Surrogate-model predictions

When R-3c Ti2O3(0001) on Cmcm Hf3AlN(010) is calculated with estimated r2SCAN+rVV10, the W_sep is 3.09 J m-2.